Estimates for ideal, clean interfaces

When trigonal zirconium diselenide (0001) with a tetragonal TaRu(110) overlayer is calculated with ML-r2SCAN+rVV10 (remark: this method failed a lab check: work of separation), the work of separation is 1.6 J/m².